ML-DFT (r2SCAN) predicts that orthorhombic Ge$_6$Te$_2$SeO$_{18}$ (P2$_1$2$_1$2$_1$) (remark: without LO-TO splitting) has a highest optical phonon frequency at Γ of 960 cm-1.

ML-DFT (r2SCAN) gives an isolated Si solute atom in A15 tungsten an impurity solution energy relative to its pure element of 0.19 eV.

ML-r2SCAN+rVV10 with HSE06 band edges gives ML Bi$_2$Se$_3$ contacted by Pd (110) (remark: this method failed a lab check) an n-SBH of -0.43 eV.

ML-r2SCAN+rVV10 gives F-43m SiC(110) on P63/mmc Tc(10-11) (remark: this method failed a lab check) a work of separation W$_{sep}$ of 4.61 J/m2.

an ML model of a dielectric-dependent hybrid+SOC predicts that the interface of LaAl$_{0.25}$Sc$_{0.75}$O$_3$ with SrHf$_{0.75}$Sn$_{0.25}$O$_3$ grown on PbSnO$_3$(001) (remark: this method failed a lab check) has a VBO (LaAl$_{0.25}$Sc$_{0.75}$O$_3$ − SrHf$_{0.75}$Sn$_{0.25}$O$_3$) of 0.61 eV.

ML-r2SCAN+D4 predicts that monoclinic Bi$_2$SeS$_2$ (100) (C2/m) has an ionisation energy of 5.72 eV.

ML-r2SCAN with hybrid band edges predicts that the 4H-SiC–amorphous La$_{0.9}$Sr$_{0.1}$O$_{1.45}$ interface (remark: a learned potential made the glass; this method failed a lab check) has a CBO (La$_{0.9}$Sr$_{0.1}$O$_{1.45}$ − 4H-SiC) of -0.06 eV.

ML-r2SCAN+rVV10 gives rhombohedral Y$_4$N$_3$ (01-111) (R-3m) an E$_{surf}$ of 1.37 J/m2.